Estimates from a network trained on simulations for real and hypothetical materials:

Formula  Symmetry  System  Theory  Remark  Result
amorphous 90.1SiO2·5.5Y2O3·4.4Sc2O3  -  -  an ML model of a learned potential  -  ρ 2.54 g/cc
SnSiO3  P2/c  (001) surface, from the bulk band edges  ML-HSE06  -  ionization energy 6.25 eV
monoclinic Na3SnGe2P3  Cm  P-on-Ge antisite defect  ML-DD-RSH-CAM  further charges may be stable  donor level (+1/0) above E_v 1.27 eV
amorphous SiO2/HfO2 with an oxide layer of 50% Gd and 50% La  -  -  ML-r2SCAN  a learned potential made the glass; this method failed a lab check; the HfO2 is largely crystalline  threshold voltage shift -0.561 V
tetragonal Zr10SnBiSb3  I4mm  -  ML-r2SCAN  -  incompressibility 108 GPa
bcc Cu  -  Pd as a dilute alloying solute  ML-r2SCAN  -  solution energy referenced to the solute's elemental chemical potential -0.33 eV
film of cubic potassium magnesium fluoride (110) on cubic sodium chloride (100), coincidence cell 2  -  -  ML-r²SCAN+rVV10 with HSE06 band edges  -  hole barrier from the film into the substrate -2.65 eV
rhombohedral Tl2SiTeO6  R3  -  ML-r²SCAN and HSE06  -  ε_s 12.9
beryllium telluride (001)–iridium oxide interface  -  -  ML-r²SCAN with HSE06 band edges  this method failed a lab check  φ_Bn 2.46 eV
tetragonal Pb2AcBr2F5  P4/nmm  -  ML-r²SCAN+rVV10  -  hole effective mass m_p* 1.27 m₀
orthorhombic Zn3TiAu4  Pbcn  -  ML-r2SCAN  -  shear elastic modulus 31.9 GPa
Cd2GeTe3  Pnnm  -  ML-r²SCAN+rVV10  -  formation energy from the elements -0.27 eV/atom
cubic NbIn2Ag5As2O14  Pa-3  -  ML-r2SCAN  -  electron effective mass m* 0.47 m₀
bilayer of GePSe3  -  -  ML-r²SCAN+rVV10  this method failed a lab check  separation work 0.267 J/m^2
PrNiRhSb2  P4/nmm  (100) surface  ML-r2SCAN  -  electron work function 4.09 eV
In8As7P  F-43m  Pd on In's site, in the growth that favours it most  ML-r²SCAN+rVV10 with HSE06 band edges  further charges may be stable  ΔH_f (E_F = E_VBM + E_g/2) 2.31 eV
amorphous Zr47Ti30Y23 oxide  -  -  ML-r²SCAN+rVV10  a learned potential made the glass  formation energy -3.63 eV/atom
orthorhombic magnesium germanium nitride (010) on top of cubic potassium chloride (100)  -  -  ML-r²SCAN+rVV10  this method failed a lab check  interface separation energy 0.48 J/m^2
tetragonal LaY8Ti6In4S20  I4/mmm  -  ML-r2SCAN  -  formation energy from the elements -1.82 eV/atom
orthorhombic SmInNi3Sb  F222  -  ML-r2SCAN  4f levels left out  estimated band gap 0.00 eV
cubic AlN  Pa-3  (110) face  ML-r2SCAN  -  ionization energy 5.50 eV
WSi2O7  Pa-3  interstitial Si, in the growth that favours it most  ML-r²SCAN with HSE06 band edges  further charges may be stable  ΔH_f (E_F = E_VBM + E_g/2) 0.29 eV
C2/m Al2O3(100) on I4/mmm Bi2O2Te(101)  -  -  ML-r²SCAN+rVV10 with HSE06 band edges  -  hole barrier from the film into the substrate -3.38 eV
Y5Ge3 on β-Ga2O3(100)  -  -  ML-r2SCAN  -  energy per unit interface area -4.17 J/m^2